Estimated by a model fitted to DFT

With estimated r²SCAN+rVV10, we obtain for Im-3m Ta(110) on Pm-3m Ti3AlN(100) a work of separation of 3.83 J/m².
With estimated r²SCAN+rVV10, we obtain for Pm-3m ScPd3(100) on I4/mmm TaNi2(112) a work of separation of 4.09 J/m².
With estimated r²SCAN+rVV10, we obtain for MgCu<sub>2</sub>(110) (Fd-3m)/BeSiN<sub>2</sub>(010) (Pna2<sub>1</sub>) (remark: this method failed a lab check: work of separation) a work of separation of 1.9 J/m².
Calculations on Pt<sub>3</sub>Sn(111) on rock salt-type NbC(001) with estimated r²SCAN+rVV10 (remark: this method has passed no lab check, and failed one on pairs that react) yield a work of separation of 2.22 J/m².
Calculations on Cd(0001) (P6<sub>3</sub>/mmc)/BeSe(110) (F-43m) with estimated r²SCAN+rVV10 (remark: this method failed a lab check: work of separation) yield a work of separation of 0.4 J/m².
Calculations on MgAu(110) (Pm-3m)/CoSi(110) (P2<sub>1</sub>3) with estimated r²SCAN+rVV10 yield a work of separation of 2.37 J/m².
Calculations on Al(001) on orthorhombic perovskite-type YAlO<sub>3</sub>(001) with estimated r²SCAN+rVV10 (remark: this method failed a lab check: a work of adhesion's change between two substrates) yield a work of separation of 1.45 J/m².
Calculations on Be(0001) on N-terminated ε-Fe2N-type Ta<sub>2</sub>N(0001) with estimated r²SCAN+rVV10 (remark: this method has passed no lab check, and failed one on pairs that react) yield a work of separation of 2.76 J/m².
Calculations on ScRh<sub>3</sub>(111) (Pm-3m)/InSb(100) (F-43m) with estimated r²SCAN+rVV10 (remark: this method failed a lab check: work of separation) yield a work of separation of 2.29 J/m².
Calculations on ScAlN<sub>2</sub>(110) (Pmc2<sub>1</sub>) [wurtzite (10-10)]/TlBr(110) (Pm-3m) with estimated r²SCAN+rVV10 yield a work of separation of 0.93 J/m².
Calculations on BaSb<sub>2</sub>O<sub>6</sub>(11-20) (P-31m)/Ba<sub>3</sub>P<sub>2</sub>O<sub>8</sub>(0001) (R-3m) with estimated r²SCAN+rVV10 yield a work of separation of 0.54 J/m².
Calculations on Fm-3m KCl(100) on P4/mmm K2PtCl4(001) with estimated r²SCAN+rVV10 yield a work of separation of 0.21 J/m².
Calculations on YbHg(100) (Pm-3m)/Ta(100) (Im-3m) with estimated r²SCAN+rVV10 yield a work of separation of 2.72 J/m².
Calculations on Cu(001) on TiO2-terminated cubic perovskite-type SrTiO<sub>3</sub>(001) with estimated r²SCAN+rVV10 (remark: this method failed a lab check: a work of adhesion's change between two substrates) yield a work of separation of 1.23 J/m².
Calculations on LaRu<sub>2</sub>(100) (Fd-3m)/CoSi<sub>2</sub>(110) (Fm-3m) with estimated r²SCAN+rVV10 yield a work of separation of 3.71 J/m².
Calculations on RuO<sub>2</sub>(100) (P4<sub>2</sub>/mnm)/SnWO<sub>4</sub>(010) (Pnna) with estimated r²SCAN+rVV10 (remark: this method failed a lab check: work of separation) yield a work of separation of 0.45 J/m².
Calculations on Y(0001) on MoSi-terminated A15-type Mo<sub>3</sub>Si(001) with estimated r²SCAN+rVV10 (remark: this method has passed no lab check, and failed one on pairs that react) yield a work of separation of 3.19 J/m².
With estimated r²SCAN+rVV10, we obtain for Sn(100) (I4<sub>1</sub>/amd)/IrSi(101) (Pnma) a work of separation of 1.87 J/m².
With estimated r²SCAN+rVV10, we obtain for Hf(0001) on MnP-type PtSi(210) (remark: this method has passed no lab check, and failed one on pairs that react) a work of separation of 4.13 J/m².
With estimated r²SCAN+rVV10, we obtain for GeSe(100) (Pnma)/Mg<sub>2</sub>Si(111) (Fm-3m) a work of separation of 0.66 J/m².
Calculations on AlAs(110) (F-43m)/CaTiO<sub>3</sub>(010) (Pnma) with estimated r²SCAN+rVV10 yield a work of separation of 0.94 J/m².
With estimated r²SCAN+rVV10, we obtain for TaN(10-11) (P-62m)/CuAl<sub>2</sub>(101) (I4/mcm) a work of separation of 2.54 J/m².
With estimated r²SCAN+rVV10, we obtain for Sb(0001) (R-3m)/MoP<sub>2</sub>(111) (Cmc2<sub>1</sub>) a work of separation of 0.83 J/m².
With estimated r²SCAN+rVV10, we obtain for YTaO<sub>4</sub>(001) (P2/c)/ZnGeN<sub>2</sub>(010) (Pna2<sub>1</sub>) a work of separation of 2.38 J/m².